Estimates, from a fitted model

# ML-estimated Debye temperature θ_D [K]; ML-estimated Young's modulus [GPa]
Mn₂.₉In₀.₉₁Fe₀.₁C: 379, 170
Al0.96Ge0.04: 437, 90
Cd2Ge: 231, 66
CaGe₂Ru₂: 308, 130
ScCo₄Mg: 396, 140
BNi₃Pr: 331, 150
Ta1.4Sn0.6: 243, 170
Nb₀.₅₁Mn₂.₄₉: 417, 200